According to ML-r2SCAN, quasi-harmonic to first order, Sc2ZrN [Immm] has a mean linear thermal expansion coefficient at 300 K from r2SCAN of 7.3 ×10⁻⁶ K⁻¹. According to ML-r2SCAN meta-GGA, Ca4Ta2O9 [P63/m] has a direction-averaged coefficient of linear thermal expansion (CLTE) at 300 K of 8.8 ×10⁻⁶ K⁻¹. According to ML-r2SCAN meta-GGA, Li4TaV3O12 [R3] has a direction-averaged coefficient of linear thermal expansion (CLTE) at 300 K of 15.2 ×10⁻⁶ K⁻¹. According to ML-r2SCAN+rVV10, quasi-harmonic to first order, In6CdAs5 [Pmmn] has a mean linear thermal expansion coefficient at 300 K from r2SCAN of 12.3 ×10⁻⁶ K⁻¹. According to ML-r2SCAN meta-GGA, LaFeSb2 [I4/mmm] has a direction-averaged coefficient of linear thermal expansion (CLTE) at 300 K of 13.9 ×10⁻⁶ K⁻¹. According to ML-r2SCAN meta-GGA, TiAgPd8 [Cmmm] has a direction-averaged coefficient of linear thermal expansion (CLTE) at 300 K of 12.5 ×10⁻⁶ K⁻¹. According to ML-r2SCAN, quasi-harmonic to first order, YHf12Ge2F2 [P6/mmm] has a mean linear thermal expansion coefficient at 300 K from r2SCAN of 8.0 ×10⁻⁶ K⁻¹. At the ML-r2SCAN meta-GGA level, InGa9N2O12 [P2] shows a direction-averaged coefficient of linear thermal expansion (CLTE) at 300 K of 3.8 ×10⁻⁶ K⁻¹. At the ML-r2SCAN, quasi-harmonic to first order level, NaBaLaWO6 [Pnnn] shows a mean linear thermal expansion coefficient at 300 K from r2SCAN of 12.8 ×10⁻⁶ K⁻¹. According to ML-r2SCAN meta-GGA, Be3Zn3P4 [P-1] has a direction-averaged coefficient of linear thermal expansion (CLTE) at 300 K of 12.2 ×10⁻⁶ K⁻¹. According to ML-r2SCAN+rVV10, As2S3 [R-3m] has a direction-averaged coefficient of linear thermal expansion (CLTE) at 300 K of 20.7 ×10⁻⁶ K⁻¹. At the ML-r2SCAN, quasi-harmonic to first order level, Sr2In2O4(O2) [Amm2] shows a mean linear thermal expansion coefficient at 300 K from r2SCAN of 11.0 ×10⁻⁶ K⁻¹.